# Machine-learning estimates for materials that may not exist (not first-principles results)

Q: What does ML-r2SCAN+rVV10 give for Ba2Sr3Al6Ga4Br30 in P1?
A: The effective mass of electrons is 1.85 m_e.

Task: estimate the ML-r2SCAN+rVV10 result for Li12H12N2In2 in P2_1.
Answer: effective mass of electrons 0.61 m_e